The numbers that follow are not calculations or measurements: all are machine-learned estimates of what the specified method would give. Some random noise has been added.

For a system consisting of Se on Ge's site next to interstitial Cr in zinc-blende SiGe (F-43m, an ordered alloy), the ML-predicted HSE06 binding energy (positive if they attract) (between neutral defects) is 0.7 eV.
The E_bind (neutral defects, > 0 is attractive) that ML-predicted HSE06 assigns to F on Ge's site next to Sn on Ge's site in diamond-cubic Ge (Fd-3m) is 1.1 eV.
For the vacancy-dopant cluster binding energy (amount by which the neutral cluster lies below all its isolated neutral parts) of a monovacancy with three Te and one Sn substituted in its first shell in diamond-cubic Ge (Fd-3m), ML-predicted HSE06 yields 7.13 eV.
The complex binding energy (neutral pair from neutral constituents, positive if bound) obtained with ML-predicted HSE06 for Hf on Ge's site next to O on Si's site in zinc-blende SiGe (F-43m, an ordered alloy) is 3.5 eV.
